formula & space group & method & average interband dielectric loss factor ε″ over the 800–2500 nm band \\
\hline
Y$_2$Ni$_3$NbGa$_4$ & P$\bar{4}$m2 & ML-r²SCAN & 39.3 \\
Ho$_3$F$_2$GeSi & Imm2 & ML-r²SCAN & 8.0 \\
HfPt9Co2 & P4/mmm & ML-r²SCAN & 48.5 \\
La$_2$BaZn$_4$Ga$_3$ & P$\bar{4}$m2 & ML-r²SCAN & 32.2 \\
YNb$_2$InFe$_3$Si$_4$ & P4/mmm & ML-r²SCAN & 34.9 \\
SrSnPd$_4$In$_2$ & P$\bar{6}$m2 & ML-r²SCAN & 18.6 \\
La$_7$Sn$_3$ & C2/m & ML-r²SCAN & 39.8 \\
La$_2$Pd$_6$Au & Cmmm & ML-r²SCAN & 24.7 \\
La$_{12}$Si$_3$Ru$_4$Pt & Amm2 & ML-r²SCAN & 39.7 \\
HgCu$_5$In$_7$ & Imm2 & ML-r²SCAN & 83.4 \\
Y6CsSe3S2 & C2/m & ML-r²SCAN & 26.3 \\
Cs6ReP4 & P63mc & ML-r2SCAN+rVV10 & 0.9 \\
Ti$_2$Zn$_3$In$_3$ & Pmmm & ML-r²SCAN & 16.4 \\
Zr$_5$Al$_2$C$_3$ & R$\bar{3}$m & ML-r²SCAN & 21.6 \\
Mg$_9$N$_2$Li & P4/mmm & ML-r²SCAN & 34.2 \\
ordered Sc$_2$CTe$_{0.5}$Se$_{0.5}$ & P$\bar{6}$m2 & ML-r²SCAN & 7.1 \\
Ti$_{15}$PtSi$_{16}$ & Cm & ML-r²SCAN & 44.3 \\
Sn$_5$TeS$_5$ & C2/m & ML-r2SCAN+rVV10 & 13.2 \\
Sc$_5$Al$_2$Pm$_3$ & R$\bar{3}$m & ML-r²SCAN & 36.4 \\
Ba$_2$CaIn$_3$Bi$_4$ & P$\bar{4}$m2 & ML-r2SCAN+rVV10 & 17.6 \\
La$_8$Cu$_2$Pd & C2/m & ML-r²SCAN & 53.7 \\
SrScZn$_2$Ag$_2$Au$_2$ & P3m1 & ML-r²SCAN & 37.2 \\
Ba$_4$VTa$_3$O$_{12}$ & Im$\bar{3}$m & ML-r2SCAN+U & 3.4 \\
SrCu3Ge2 & Pmm2 & ML-r²SCAN & 28.1 \\
Y$_2$PaTiP$_4$ & P2/m & ML-r²SCAN & 13.5 \\
FeAlH$_3$ & Pm$\bar{3}$m & ML-r²SCAN & 19.6 \\
Y4USnSe3O3 & Pmma & ML-r2SCAN+rVV10 & 6.6 \\
Rh$_4$W$_3$Zn & C2/m & ML-r²SCAN & 47.2 \\
Nb$_3$CrCo$_3$W$_3$ & R$\bar{3}$m & ML-r²SCAN & 59.1 \\
Zn$_3$Cu & I4/mmm & ML-r²SCAN & 27.1 \\
Nb$_6$Ir$_2$B$_9$ & Fmmm & ML-r²SCAN & 49.8 \\
Ba$_6$Ru$_2$Au & P$\bar{3}$1m & ML-r²SCAN & 19.6 \\